Estimates, from a fitted model

For each compound: ML-estimated melting point T_m [kelvins]; ML-estimated enthalpy of formation from the elements [eV/atom]; ML-estimated atomic volume Ω [Å³]; ML-estimated thermal conductivity [W/(m K)]; ML-estimated Debye temperature θ_D [kelvin]
Cl6CuRb2 is 593 -1.4 27.0 0.92 156
Li8TiTe6 is 1049 -1.0 24.4 1.09 206
Si5Pd13 is 1471 -0.64 14.11 20.7 312
hexagonal GdTl2 (P6/mmm, #191) is 1323 -0.43 26.4 12.4 156
BaSn2O5 is 1976 -2.3 14.07 4.02 407
Pm2Te3 is 1831 -1.6 31.3 1.11 205
Eu3Dy2Br15 is 924 -2.1 32.2 0.96 141
Ti0.61Mn2.39 is 1485 -0.20 13.02 9.2 447